# Approximate values from a learned model for known or invented materials (not simulated directly)

ML-r²SCAN+rVV10 run on tetragonal SrCa2As2S10 (P4/mbm, no. 127) finished: electron effective mass = 1.51 electron masses
ML-r²SCAN, over all directions run on monoclinic Pb3(BO3)2 (C2/m, no. 12) finished: electron effective mass = 0.68 electron masses
ML-r²SCAN+rVV10 run on monoclinic KRbBeCl4 (P21/m, no. 11) finished: electron effective mass = 0.44 electron masses
ML-r²SCAN run on orthorhombic YMgF5 (Immm, no. 71) finished: electron effective mass = 0.66 electron masses
ML-r²SCAN run on rhombohedral NaGeNbO5 (R-3m, no. 166) finished: electron effective mass = 0.94 electron masses
ML-r²SCAN+rVV10 run on monoclinic C15H15BrO3 (P21, no. 4) finished: electron effective mass = 7.7 electron masses
ML-r²SCAN run on monoclinic CaYCuO3 (P21/m, no. 11) finished: electron effective mass = 0.91 electron masses
ML-r²SCAN+rVV10 run on monoclinic Sn2Te2Se3 (P2, no. 3) finished: electron effective mass = 0.30 electron masses